Pd4IrTi3 in P4/mmm | ML-r2SCAN meta-GGA | imaginary part of the interband dielectric function at 2 eV 24
Sr4La2Ag3As12Pt9 in Pmc21 | ML-r2SCAN meta-GGA | imaginary part of the interband dielectric function at 2 eV 14
ScCoB12 in P4/mmm | ML-r2SCAN meta-GGA | imaginary part of the interband dielectric function at 2 eV 9
Pt5ZnMnMg7Y in P4/mmm | ML-r2SCAN meta-GGA | imaginary part of the interband dielectric function at 2 eV 15